Approximate values from a learned model for possibly hypothetical materials (not first-principles results):

Q: What does ML-r2SCAN+rVV10 give for MnCuH₁₉C₁₉BrN₁₂ (space group P1̄)?
A: The mean sound speed is 2.0 km/s.

Task: estimate the ML-r²SCAN result for Y₆ZrAg₅ intermetallic (space group Immm).
Answer: mean sound speed 2.3 km/s

Q: What does ML-r²SCAN give for Os₅Co₂ intermetallic (space group R3̄m)?
A: The mean sound speed is 3.5 km/s.

Task: estimate the ML-r2SCAN+rVV10 result for Pt2BO4 (space group P21/m).
Answer: mean sound speed 2.6 km/s

Q: What does ML-r2SCAN+U give for MnInF₅ (manganese indium fluoride) (space group C2/c)?
A: The mean sound speed is 3.0 km/s.

Q: What does ML-r2SCAN+rVV10 give for Ti8RhN2 (space group C2/m)?
A: The mean sound speed is 4.2 km/s.

Q: What does ML-r²SCAN give for Zr3Ni4 (space group I4/mmm)?
A: The mean sound speed is 2.8 km/s.

Q: What does ML-r2SCAN+rVV10 give for Ba₂BO₄ (space group P2₁/m)?
A: The mean sound speed is 2.2 km/s.

Task: estimate the ML-r²SCAN result for Sr3Au2Sn2 (space group C2/m).
Answer: mean sound speed 1.9 km/s

Q: What does ML-r²SCAN give for Y4Zn3SiSnGe3 (space group R3)?
A: The mean sound speed is 3.2 km/s.

Q: What does ML-r²SCAN give for MgNiSn₄ intermetallic (space group Cmmm)?
A: The mean sound speed is 1.9 km/s.

Task: estimate the ML-r²SCAN result for SrAu3Zn2 (space group P6/mmm).
Answer: mean sound speed 1.8 km/s

Q: What does ML-r²SCAN give for Hf₃ZrAl₂ intermetallic (space group Fmm2)?
A: The mean sound speed is 2.9 km/s.

Task: estimate the ML-r2SCAN+rVV10 result for Ba₁₈H₃₀Sr₆P₄O₁₈S₂ (space group P1̄).
Answer: mean sound speed 2.5 km/s

Q: What does ML-r²SCAN give for La₂AuIn intermetallic (space group P4/mbm)?
A: The mean sound speed is 1.7 km/s.

Q: What does ML-r²SCAN give for ScPtBi intermetallic (space group P6̄2m)?
A: The mean sound speed is 1.9 km/s.

Q: What does ML-r²SCAN give for CdMgO₂ (cadmium magnesium oxide) (space group Cm)?
A: The mean sound speed is 2.8 km/s.

Task: estimate the ML-r²SCAN result for Eu₂Ni₂Sc intermetallic (space group P4/mbm).
Answer: mean sound speed 2.0 km/s

Q: What does ML-r²SCAN give for Nb₂Co₂₁C₆ (niobium cobalt carbide) (space group Fm3̄m)?
A: The mean sound speed is 3.9 km/s.

Task: estimate the ML-r²SCAN result for Ba6Ga2O3N4 (space group P-1).
Answer: mean sound speed 2.4 km/s

Task: estimate the ML-r²SCAN result for Pb₈PdSi₂O₁₄ (space group C2).
Answer: mean sound speed 1.9 km/s

Q: What does ML-r²SCAN give for LuInO₃ (lutetium indium oxide) (space group P6₃/mmc)?
A: The mean sound speed is 3.2 km/s.

Task: estimate the ML-r²SCAN result for SrMn2Ga4 (space group Immm).
Answer: mean sound speed 3.0 km/s

Q: What does ML-r²SCAN give for SrRh6SiAs3 (space group P-6m2)?
A: The mean sound speed is 3.2 km/s.

Task: estimate the ML-r²SCAN result for Ba₅N₄ (barium nitride) (space group C2/m).
Answer: mean sound speed 1.7 km/s

Task: estimate the ML-r²SCAN result for Sr₂IrAgV₄ intermetallic (space group Pmm2).
Answer: mean sound speed 2.2 km/s

Q: What does ML-r²SCAN give for Sc6CoNi5 (space group Cm)?
A: The mean sound speed is 3.2 km/s.

Task: estimate the ML-r2SCAN+rVV10 result for SbGeSe4 (space group C2/m).
Answer: mean sound speed 1.9 km/s

Task: estimate the ML-r²SCAN result for NiPt5 (space group Cmmm).
Answer: mean sound speed 2.3 km/s

Q: What does ML-r²SCAN give for Ti₅VW₂ intermetallic (space group I4/mmm)?
A: The mean sound speed is 2.4 km/s.

Q: What does ML-r²SCAN give for Sc₅Au₄Zn intermetallic (space group P4/mmm)?
A: The mean sound speed is 2.4 km/s.

Q: What does ML-r²SCAN give for C₄H₂ON₃ClF₆ (space group P1̄)?
A: The mean sound speed is 1.9 km/s.